| Compound | Symmetry | Functional | Birefringence value (Δn) at λ = 589 nm |
|---|---|---|---|
| Sr₂BCu₂NbS₈ | P4/mmm, no. 123 | ML-r2SCAN shifted to the HSE06 gap | 0.51 |
| KLuAlGa3Pb5O18 | C2/m | ML-r2SCAN shifted to the HSE06 gap | 0.094 |